Rough figures, taken from calculations and perturbed at random.

[approximate r2SCAN] The migration barrier (in all three dimensions) for aluminum-vacancy-assisted migration of aluminum-site zinc in fcc Al (No. 225) is 0.7 eV.
[approximate HSE06] The migration barrier (in all three dimensions) for diffusion of interstitial iron in ordered zinc-blende SiGe (No. 216, q = +1, unpaired electrons: 3) (remark: The search reached its limit of time before it had tried every likely hop, so a lower path is likelier than usual) is 0.1 eV.
We consider N migration by the interstitial mechanism in Nb (Im-3m, bcc), for which the approximate r2SCAN migration barrier (in all three dimensions) is about 1.39 eV.
[approximate HSE06] The migration barrier (within the (0 0 1) plane) for diffusion of interstitial gold in hexagonal La2O3 (No. 164, q = +1) is 0.13 eV.
Based on approximate r2SCAN, the migration barrier (along [0 0 1]) for F migration by the interstitial mechanism in SnO2 (P42/mnm, rutile, charge -1) is estimated at about 0.6 eV.
